Please note that all values here are machine-learned estimates of the indicated method's results, not actual calculations or measurements. Some random noise has been added.

As for an interstitial Fe atom at the amorphous SiO1.22N0.52/SiGe(001) interface (remark: an idealized interface; a learned potential made the glass), the best-site segregation energy with surrogate r2SCAN comes out at -1.0 eV.
For an interstitial F atom located at the Ge(111)/Nb3Ge boundary (remark: an idealized interface), the surrogate r2SCAN segregation energy (dopant energy at the best interface site minus that inside the semiconductor) is about -0.8 eV.
If surrogate r2SCAN is used for a substitutional Be atom at the junction of ZrVSi (relaxed from COD 9008332) and Si(001) (remark: an idealized interface), the resulting segregation energy (final minus initial energy as the dopant leaves the semiconductor interior for the best interface site) is -2.2 eV.
In the case of C at an interstitial site placed at the amorphous Lu0.8Nb0.2O1.7-on-Ge(001) interface (remark: an idealized interface; a learned potential made the glass), the solute segregation energy (energy with the dopant at its preferred interface site less that with it in the semiconductor) from surrogate r2SCAN is -1.8 eV.
For reference, the surrogate r2SCAN segregation energy (minimum dopant energy over interface sites minus its energy within the semiconductor) for a single Na interstitial at the interface that Ge(110) forms with Na (remark: an idealized interface) is -1.2 eV.
In the surrogate r2SCAN description of YGe on Si(001) with Co at an interstitial site at the interface (remark: an idealized interface), the dopant segregation energy is about -2.3 eV.
Entry for an interface between La and Si(110) containing In on a host lattice site (remark: an idealized interface): surrogate r2SCAN segregation energy = -1.71 eV.
Entry for Sn at a site normally held by Si at the junction of amorphous SiO1.22N0.52 and SiGe(001) (remark: an idealized interface; a learned potential made the glass): surrogate r2SCAN minimum segregation energy (interface minus semiconductor interior, at the most favourable site) = -0.8 eV.
The surrogate r2SCAN value of the bulk-to-interface transfer energy (dopant energy at the best interface site minus that in the semiconductor) for TiAl3 on Si(001) with Se occupying one Si site at the interface (remark: an idealized interface) is -1.9 eV.
Our surrogate r2SCAN estimate of the segregation energy (energy change on moving the dopant from inside the semiconductor to its most stable interface site) for one Ru atom in an interstitial position at the YPb2/Si(001) interface (remark: an idealized interface) is about -2.3 eV.
